These calculated values have been blurred a little, so none is exact.

For monolayer PbI2 on Os(0001) (remark: the sheet didn't stay whole; this method failed a lab check: a barrier's change between two contacts, against spectra), approximate r2SCAN+rVV10 with HSE06 band edges gives the ΦBn as about 0.3 eV.
Property: ΦBn; system: Ag3Sb on AlGaN2(10-10) (remark: this method failed its lab check); approximate r2SCAN with HSE06 band edges value: about 1.73 eV.
The approximate r2SCAN with HSE06 band edges ΦBn for the AlSb(110)/Be interface (remark: this method failed a lab check: a barrier's change between two contacts on one III–V crystal; this method failed a lab check: a barrier's change between two nitrides or other such compounds on Si or Ge) is about 0.93 eV.
The approximate r2SCAN with HSE06 band edges prediction for the ΦBn of the 6H-SiC(0001)/HfMo2 interface (remark: this method failed its lab check) is 0.7 eV.
Estimated conduction-edge offset (barrier for electrons) for the Hf2In2O7/GaN interface (remark: a learned potential made the glass; this method failed a lab check: barrier for electrons) (approximate r2SCAN with hybrid band edges): about 0.09 eV.
According to approximate r2SCAN with HSE06 band edges, the ΦBn for the Si(001)/LuSi interface, with Te segregated at the interface (remark: this method failed its lab check) equals about 0.13 eV.
The table lists the approximate r2SCAN with HSE06 band edges ΦBn for the AlGaAs2(001)/Tl interface (remark: this method failed a lab check: a barrier's change between two contacts on one III–V crystal; this method failed a lab check: a barrier's change between two nitrides or other such compounds on Si or Ge) as 1.03 eV.
